This document contains no calculations or measurements, only machine-learned estimates of what each named method would give. Some random noise has been added.

Modelling a F interstitial defect next to a substitutional Se atom in diamond cubic Si (Fd-3m, no. 227) with ML-predicted HSE06, one finds that the binding energy of the complex for neutral defects (positive = bound) is 1.44 eV.
The ML-predicted HSE06 value of the binding energy (positive if bound) for neutral defects for the complex formed by S at an interstitial site and a lattice vacancy in Ge (germanium) is 2.56 eV.
For the fluorine–tungsten complex (Fᵢ–Wᵢ) in zinc-blende Si₀.₅Ge₀.₅ (modeled as an ordered alloy), the ML-predicted HSE06 binding energy Eb for neutral defects (> 0 is attractive) is about 1.1 eV.
With exchange and correlation described by ML-predicted HSE06, the binding energy Eb (positive = bound) for neutral defects for C on Ge's site next to interstitial W in zinc-blende SiGe (F-43m, an ordered alloy) is 0.5 eV.
The ML-predicted HSE06 binding energy (positive if they attract) (between neutral defects) for a pair made of a gold atom occupying a silicon lattice site and silver at an interstitial site in zinc blende SiGe (F$\bar{4}$3m, long-range-ordered alloy) is about 1.5 eV.
Entry for the Ag_Ge-Pd_Ge associate in zincblende Si0.5Ge0.5 (F-43m, an ordered alloy): ML-predicted HSE06 E_bind for neutral defects (positive if bound) = 0.29 eV.
The ML-predicted HSE06 binding energy Eb (neutral defects, positive if bound) for Cl on Ge's site next to Zn on Ge's site in diamond-cubic Ge (Fd-3m) is 1.55 eV.
The value we adopt for the ML-predicted HSE06 binding energy Eb (neutral defects, positive if bound) of an Au(i)-Ni(i) pair in zinc-blende GeSi (compositionally ordered alloy) is 0.6 eV.
Turning to the complex formed when a single vanadium interstitial joins a complex of one vacancy and two Mg on adjoining lattice sites in Ge (remark: all defects neutral), the ML-predicted HSE06 incremental interstitial binding energy amounts to 2.81 eV.
The predicted binding energy (positive = bound) for neutral pair from neutral constituents for the complex formed by vanadium replacing germanium and sulfur replacing germanium in zinc-blende Si0.5Ge0.5 (an ordered alloy), using ML-predicted HSE06, is 0.98 eV.
The incremental binding energy (separate cluster and interstitial minus the combined complex, all neutral) obtained with ML-predicted HSE06 for the complex formed when the W_i defect joins the Be2V complex in silicon-I is 2.63 eV.
Question: For the complex formed by a substitutional Cu impurity at the Si site and a substitutional Au impurity at the Si site (Cu_Si–Au_Si) in zinc blende GeSi (F-43m, #216, alloy in an ordered configuration), what is the E_bind (isolated defects minus complex) for neutral defects in ML-predicted HSE06? Answer: 0.6 eV.
The value we adopt for the ML-predicted HSE06 pair binding energy (neutral defects, isolated defects minus complex) of a magnesium–sulfur defect pair (Mg_Si–S_Ge) in zinc-blende SiGe (alloy in an ordered configuration) is 2.92 eV.
For the Mn–vacancy pair (Mn_Si–V_Si) in Si-I, the E_bind for neutral pair from neutral constituents (isolated defects minus complex) at the ML-predicted HSE06 level of theory is about 2.1 eV.
Method: ML-predicted HSE06; property: binding energy (positive if they attract) (between neutral defects); structure: Se on Si's site next to interstitial Pt in zinc-blende SiGe (F-43m, an ordered alloy); value: 1.1 eV.
The total association energy (energy released when the vacancy and all dopants come together, all species neutral) obtained with ML-predicted HSE06 for a complex of one vacancy and one B and three In on adjoining lattice sites in diamond-cubic Ge is about 3.18 eV.
